Approximate values: calculated results with some random noise added.

The approximate HSE06 with spin–orbit coupling prediction for the change in electron barrier height (ΔΦB,n) of Al-doped a-Ti0.50Si0.50/Si contact sample 7 (dopant on Si site 1, layer 2, coordination: 1 Ti + 4 Si) is 0.36 eV.
For a system consisting of Mg on Hf's site next to Sc on Hf's site in monoclinic HfO2 (P21/c), the approximate HSE06 metastable trap depth Ec − Et (2-/3-) is about 3.31 eV.
Modelling the complex formed by an Al substitutional on Zn and an In substitutional on Zn in zinc-blende ZnSe with approximate HSE06, one finds that the metastable trap level Et − Ev (2+/+) is 2.38 eV.
This section concerns monolayer PtTe2 on TiTe2, whose work of separation without relaxation in approximate r2SCAN+rVV10 is 0.1 J m-2.
